Surrogate-model predictions

compound & system & theory & migration enthalpy [eV] \\
\hline
3C-SiC & Ru_C–V_C complex in charge state +2 & ML-predicted r2SCAN & 6.3 \\